Predictions of a model fitted to DFT for known or invented materials (not simulated directly):

ML-r2SCAN+rVV10 with HSE06 band edges predicts that a vacant Hg site in AgHg2AlSe4 [I-42m] (in the growth limit that most favours this defect) (remark: further charges may be stable) has a formation energy with Fermi level in mid gap of 1.3 eV.

ML-r²SCAN predicts that Nb2Co4Zn3 [C2/m] has an energy of formation of -0.1 eV per atom.

ML-r2SCAN+rVV10 predicts that Ir(001) on top of LaB6(111) (calcium hexaboride structure) (remark: this method failed a lab check) has a work of separation of 3.8 J/m².

ML-r2SCAN+rVV10 predicts that the Pd(100)/ML MoTe2 junction has a unrelaxed work of separation of 1.7 J/m².

ML-r²SCAN predicts that Hf3SnO8 [C2/c] has a shear modulus of 82 GPa.

ML-r2SCAN, quasi-harmonic to first order gives CaMg2N2 [P-3m1] a mean linear thermal expansion at 300 K by r2SCAN of 11 10⁻⁶/K.

ML-r²SCAN gives the (1-10) surface of La3ScMn8Zn4Co16 [P1] a work function of 3.5 eV.

ML-r²SCAN predicts that the (010) surface of LaMgFe2Al7 [Pbam] has a work function of 3.8 eV.

ML-r2SCAN with HSE06's shift predicts that a-Zr–Hf–La–Si–O (25.4 at.% Zr, 4.1 at.% Hf, 3.4 at.% La, 1 at.% Si and 66.1 at.% O) (remark: a learned potential made the glass; this method failed a lab check) has a predicted Tauc gap of 5.2 eV.

ML-r²SCAN predicts that CoMoSeO6 [P21212] has an electronic permittivity of 4.6.

ML-r2SCAN+rVV10 with HSE06 band edges predicts that the hexagonal InN(10-10)/hexagonal WSe2(0001) heterointerface has a valence offset (film less substrate) of -0.3 eV.

ML-r²SCAN predicts that a single scandium impurity atom in Al has a heat of solution from its element of -1.2 eV.